Estimated by a model fitted to DFT

Crystal; Space group; Case; Functional; Remark; Result
2H-MoS2; P6_3/mmc; defect pair of a beryllium interstitial defect and a cobalt interstitial defect; ML-estimated DFT-HSE06; shallow levels aren't counted; transition level above valence band (+1/0) 1.17 eV
zinc blende Si0.5Ge0.5; -; defect pair of an iodine-for-germanium substitution and a phosphorus-for-silicon substitution, ordered arrangement of the alloy atoms; ML-DFT-HSE06; shallow levels aren't counted; transition level above valence band (+1/0) 0.79 eV
rutile GeO2; P4_2/mnm; defect pair of a bromine-for-oxygen substitution and an antimony-for-germanium substitution; ML-estimated DFT-HSE06; shallow levels aren't counted; transition level above valence band (+2/0) 3.72 eV
m-HfO2; -; defect pair of a bromine-for-oxygen substitution and an oxygen-on-hafnium antisite; estimated DFT-HSE06; shallow levels aren't counted; transition level above valence band (-2/-3) 4.2 eV
sapphire (Al2O3); -; defect pair of a beryllium-for-aluminum substitution and a tungsten-for-aluminum substitution; surrogate DFT-HSE06; shallow levels aren't counted; transition level above valence band (-2/-3) 7.76 eV
monoclinic ZrO2; P21/c; Mo on Zr's site next to interstitial N; ML-predicted DFT-HSE06; shallow levels aren't counted; transition level above valence band (-2/-3) 4.79 eV
4H-SiC; P63mc; Be on C's site next to interstitial F; estimated DFT-HSE06; shallow levels aren't counted; transition level above valence band (0/-1) 1.63 eV
diamond cubic Si; -; defect pair of silver on a lattice site and gallium on a lattice site; ML-DFT-HSE06; shallow levels aren't counted; transition level above valence band (0/-1) 0.66 eV
monoclinic Ga2O3; -; defect pair of a lanthanum-for-gallium substitution and a hydrogen interstitial defect; ML-DFT-HSE06; shallow levels aren't counted; transition level above valence band (+2/+1) 0.3 eV
zincite (OZn); -; defect pair of a carbon-for-oxygen substitution and an iodine-for-oxygen substitution; surrogate DFT-HSE06; shallow levels aren't counted; transition level above valence band (+1/0) 1.71 eV
monoclinic ordered Hf0.5Zr0.5O2; Pc; defect pair of an indium-for-zirconium substitution and a strontium-for-hafnium substitution, ordered arrangement of the alloy atoms; ML-estimated DFT-HSE06; shallow levels aren't counted; transition level above valence band (+2/+1) 0.39 eV
alpha-quartz SiO2; P3221; Ga on O's site next to Te on O's site; ML-predicted DFT-HSE06; shallow levels aren't counted; transition level above valence band (+3/+2) 1.49 eV